Estimates, from a fitted model

Table. ML-estimated relative permittivity.
EuWTaO6 = 30.5
CsNdTa2O7 = 46.1
Ba3Bi7ClO13 (No. 219) = 22.2
PrN5Ge3 = 15.0
K2.76Na0.24Sb = 10.2
BaLi2Ta2S7 = 36.9
ScSe2NbO6 = 16.7
Ca2Bi5BrO9 = 22.1
YAlTlP2HO9 = 11.2
Ba4NdDy3O10 = 22.7
Na0.8Ag1.2MoO4 = 8.7
LiZnWHO5 (Pnma) = 9.7
Gd2PbCoO6 = 17.4
Sc0.87Sm0.13PO4 = 9.7
NaNb3Bi2S11 = 37.3
ScNbSnO6 = 24.6
CaGd2MgO5 = 21.4
H2Li2Na4O2STl2 = 13.3
Nd1.1La0.9Si2O7 = 12.5
YBa4B3O10 = 11.7
NaSrPO4 = 10.1
Ca9Tl3Ru3O22 = 17.8
AgSe1.95S0.05 = 13.9
GeC4S5 = 4.48